* YMnW2O8 (P1): ML-r²SCAN+U estimated least direct gap 1.47 eV
* Ce2U2TaAlGa2O16 (Cm): ML-r²SCAN+U and HSE06 strongest infrared line's intensity 2783 km/mol
* tetragonal In2FeNi6Pd3 (#82): ML-r2SCAN meta-GGA interband ε2 (1.25 eV) 33.3
* monoclinic SrCr2Bi6O13 (#6): ML-r2SCAN meta-GGA electron polaron mass 0.97 m_e
* rhombohedral CaBiO3 (#148): ML-r2SCAN meta-GGA electron mass (in the ab plane) 0.87 m_e
* orthorhombic Ta5Ag2Te25Au3 (#65): ML-r²SCAN+rVV10 hydrostatic bulk modulus 29 GPa
* monoclinic Ba5PbS6 (#12): ML-r²SCAN+rVV10 shifted to the HSE06 gap estimated onset above band gap 0.262 eV
* Ru5CoSb3 (P63/mcm): ML-r2SCAN meta-GGA spin polarisation of current 23 %